Machine-learning estimates, not calculations

formula	symmetry	case	functional	result
zinc-blende GaAs	F-43m	first-neighbour pair formed by N on the As sublattice and a single C interstitial	ML-estimated HSE06	fixed-charge binding energy (q = +1) 1.24 eV
monoclinic HfO2	P21/c	Mn_Hf-Be_i pair	estimated HSE06	energy gain upon Mn_Hf(-2) + Be_i(+2) → Mn_Hf–Be_i(0) 1.95 eV
α-Al2O3	R-3c	nearest-neighbor pair of substitutional Nb on the Al sublattice and Be at an Al site	ML-predicted HSE06	binding energy of the complex formed via Be_Al(-1) + Nb_Al(+2) → Be_Al–Nb_Al(+1) 1.28 eV
β-Ga2O3	C2/m	single Lu atom replacing Ga with the La-on-Ga substitution as its nearest neighbour	estimated HSE06	binding energy (positive if they attract) (La_Ga(0) + Lu_Ga(0) → La_Ga–Lu_Ga(0)) 0.05 eV
wurtzite AlN	P63mc	nearest-neighbor pair of Sr at an Al site and a Fe_Al substitution	surrogate HSE06	pair binding energy at total charge +1 0.46 eV
bulk hexagonal BN	-	nearest-neighbor pair of a Ga_N substitution and substitutional C on the B sublattice	surrogate HSE06	binding energy of the pair in charge state +2 0.64 eV
α-quartz GeO2	P3121	N at an interstitial site immediately neighbouring S occupying one O site	ML-predicted HSE06	binding energy for S_O(+1) + N_i(+1) → S_O–N_i(+2) 1.17 eV
3C-SiC	-	Cl_C-N_C complex	ML-estimated HSE06	energy gain upon Cl_C(+1) + N_C(+1) → Cl_C–N_C(+2) -0.22 eV
diamond cubic Si	-	Si_i defect with one C atom in an interstitial position as its nearest neighbour	ML-predicted HSE06	binding energy of the pair in charge state +1 3.22 eV
monoclinic ZrO2	-	Zn_Zr-V_Zr complex	ML-HSE06	binding energy in the neutral charge state 1.23 eV
zinc-blende GaP	-	complex of beryllium substituting for gallium and a magnesium atom occupying a gallium site	surrogate HSE06	binding energy for Be_Ga(-1) + Mg_Ga(-1) → Be_Ga–Mg_Ga(-2) -0.32 eV
bixbyite In2O3	-	S on O's site next to Si on In's site	ML-HSE06	charge-conserving binding energy for S_O(+4) + Si_In(+1) → S_O–Si_In(+5) 0.49 eV
α-quartz SiO2	P3221	complex of lithium in place of one silicon atom and an extra, interstitial fluorine atom	ML-HSE06	binding energy of the -3 complex -0.54 eV
InGaZnO4	P2/m	Na on the Zn site paired with a vacant In site, an ordered alloy	ML-predicted HSE06	pair binding energy (Na_Zn(-1) + v_In(-2) → Na_Zn–v_In(-3)) -0.29 eV
Hf0.5Zr0.5O2 in hafnia's polar orthorhombic form, with Hf and Zr in alternate (001) planes	-	1NN complex of the O_i defect with Sr occupying one Hf site	ML-estimated HSE06	binding energy of the pair in charge state +2 1.31 eV
wurtzite GaN	-	nearest-neighbour configuration of interstitial N and a single Na atom replacing Ga	ML-HSE06	binding energy (positive if they attract) (Na_Ga(0) + N_i(+1) → Na_Ga–N_i(+1)) 2.88 eV